Calculated results with some random noise added

Within approximate HSE06, Be substituting for Si immediately neighbouring the Be_Si substitutional defect in 4H-SiC (remark: Be_Si–Be_Si can rearrange into a lower defect) is found to have a binding energy of the -3 complex of -0.28 eV.

Si replacing an In atom next to Zn replacing an In atom in bixbyite In2O3 (Ia-3) was studied in approximate HSE06 (remark: the host may rearrange around Si_In–Zn_In(+2); the host may rearrange around Zn_In(+1)), where its defect-pair binding energy for Si_In(+1) + Zn_In(+1) → Si_In–Zn_In(+2) equals 0.42 eV.

The Li_Al-O_N complex in wurtzite AlN was studied in approximate HSE06, where its fixed-charge binding energy (q = 0) equals 1.7 eV.

Within approximate HSE06, Si occupying one Hf site directly beside the Y-on-Hf substitution in monoclinic HfO2 (P21/c) (remark: some electrons of Si_Hf–Y_Hf(-2) may be the host's own) is found to have a pair binding energy at total charge -2 of 0.26 eV.